These calculated values have been blurred a little, so none is exact

4H-SiC, nearest-neighbour configuration of As occupying one Si site and a single Sc atom replacing Si by approximate HSE06 => binding energy evaluated at mid-gap 0.76 eV
α-quartz GeO2, H_i defect and Y on the Ge sublattice side by side by approximate HSE06 (remark: the host may rearrange around Y_Ge–H_i(+2)) => transition level for +2/+1 relative to the VBM 0.59 eV
hexagonal La2O3, Y_La substitutional defect directly beside one N atom in place of a host O atom by approximate HSE06 (remark: the host may rearrange around N_O–Y_La(+5); N_O–Y_La(+5) may not be converged; the host may rearrange around N_O(+5); N_O(+5) may not be converged) => binding energy of the complex formed via N_O(+5) + Y_La(0) → N_O–Y_La(+5) 0.57 eV
β-Si3N4 (space group P63/m), complex of a single Ge atom replacing Si and the N vacancy at nearest-neighbour separation by approximate HSE06 => fixed-charge binding energy (q = -1) 1.58 eV
h-BN (space group P63/mmc), B vacancy beside Si replacing a B atom by approximate HSE06 (remark: v_B can rearrange into a lower defect) => fixed-charge binding energy (q = -2) 2.72 eV
hafnon, HfSiO4, H interstitial in the first coordination shell of the Hf monovacancy by approximate HSE06 (remark: the host may rearrange around v_Hf–H_i(+1)) => transition level above valence band (+1/-1) 1.56 eV
beta-Ga2O3 (space group C2/m), Zn substituting for Ga beside Zn in place of one Ga atom by approximate HSE06 => defect-pair binding energy for Zn_Ga(-1) + Zn_Ga(-1) → Zn_Ga–Zn_Ga(-2) -0.35 eV
alpha-quartz SiO2 (space group P3221), nearest-neighbor pair of a Zr atom occupying a Si site and B on the Si site by approximate HSE06 => fixed-charge binding energy (q = 0) 0.18 eV
C-type Y2O3, Zr on Y's site next to interstitial O by approximate HSE06 => complex binding energy for total charge -2 0.09 eV
MgO (space group Fm-3m), one H atom in an interstitial position in the first coordination shell of one H atom in an interstitial position by approximate HSE06 => +2/0 charge-state transition energy above the VBM 3.4 eV
cubic InP (space group F-43m), Be_In-S_P pair by approximate HSE06 => binding energy when E_F lies at the valence band's top -0.14 eV
Al2O3 (space group R-3c), migration of interstitial Zr, corundum, charge +2 by approximate r2SCAN => migration barrier (along [0 0 1]) 3.15 eV
bulk 2H-WS2, Ta(i)^0, unpaired electrons: 5 by approximate r2SCAN (remark: If the spin changes on the way, to 1 unpaired electrons, the barrier in r2SCAN could be as low as 1.19 eV; If the spin changes on the way, to 1 unpaired electrons, the barrier in HSE06 could be as low as 1.63 eV; If the spin changes on the way, to 3 unpaired electrons, the barrier in r2SCAN could be as low as 1.25 eV; If the spin changes on the way, to 3 unpaired electrons, the barrier in HSE06 could be as low as 1.65 eV) => diffusion barrier (within the (0 0 1) plane) 1.86 eV
cubic ZnTe, P occupying one Te site as a nearest neighbour of one P atom in place of a host Te atom by approximate HSE06 => transition level above valence band (+1/0) -0.23 eV
monoclinic ZrO2, Ti on Zr's site next to a vacancy of O by approximate HSE06 => transition level above valence band (+2/+1) 2.81 eV
wurtzite GaN, As_N-Li_Ga complex by approximate HSE06 (remark: As_N–Li_Ga(+4) can rearrange into a lower defect; As_N–Li_Ga(+4) may not be converged; As_N–Li_Ga(+2) can rearrange into a lower defect; As_N–Li_Ga(+2) has rearranged away from the named sites; As_N–Li_Ga can rearrange into a lower defect; a lower state of As_N–Li_Ga(+4) may be missing) => position of the +4/+2 level above the VBM 0.31 eV